crystal  theory  remark  result
amorphous Y44Si32Sc24 oxide  ML-r²SCAN  a learned potential made the glass  predicted bandgap with tail states 4.4 eV
amorphous silicon titanium oxynitride (Si0.52Ti0.48O1.021N0.653)  ML-HSE06  a learned potential made the glass  predicted bandgap with tail states 2.9 eV
amorphous Mg$_{0.43}$Al$_{0.3}$Ta$_{0.27}$O$_{0.91}$N$_{0.43}$  ML-HSE06  a learned potential made the glass  predicted bandgap with tail states 3.8 eV
amorphous Ge0.62Al0.38O1.81  ML-HSE06  a learned potential made the glass  predicted bandgap with tail states 4.7 eV
amorphous Se0.39Te0.35Si0.16Sb0.1  ML-r2SCAN+D3  a learned potential made the glass  predicted band gap (tail states excluded) 1.4 eV
amorphous Sc36Al33Si31 oxide  ML-HSE06  a learned potential made the glass  predicted bandgap with tail states 5.5 eV
melt-quenched amorphous Y$_2$O$_3$-SiO$_2$-Ta$_2$O$_5$ (31.9 mol% Y$_2$O$_3$ and 6.9 mol% Ta$_2$O$_5$, balance SiO$_2$)  ML-r²SCAN  a learned potential made the glass  predicted bandgap with tail states 4.3 eV
amorphous As0.48S0.26Se0.21Ga0.05  ML-r2SCAN+D3  a learned potential made the glass  predicted band gap (tail states excluded) 1.6 eV
amorphous silicon tantalum yttrium oxynitride (Si0.62Ta0.34Y0.04O1.645N0.337)  ML-r²SCAN  a learned potential made the glass  predicted bandgap with tail states 2.8 eV
amorphous Te71Sc29 oxide  ML-HSE06  a learned potential made the glass  predicted bandgap with tail states 3.6 eV
amorphous Te80Nb20 oxide  ML-HSE06  a learned potential made the glass  predicted bandgap with tail states 3.3 eV
amorphous Si62Sc33Ti5 oxynitride with 40% N  ML-HSE06  a learned potential made the glass  predicted bandgap with tail states 3.6 eV
amorphous Sb0.41Ge0.33Se0.19Si0.07  ML-HSE06  a learned potential made the glass  predicted band gap (tail states excluded) 1.3 eV
amorphous Ge11Ga4As71S14  ML-r2SCAN+D3  a learned potential made the glass  predicted band gap (tail states excluded) 1.4 eV
amorphous Se0.36Ga0.33Si0.16Te0.15  ML-r2SCAN+D3  a learned potential made the glass  predicted band gap (tail states excluded) 1.8 eV
amorphous Se0.83Ga0.17  ML-r2SCAN+D3  a learned potential made the glass  predicted band gap (tail states excluded) 1.3 eV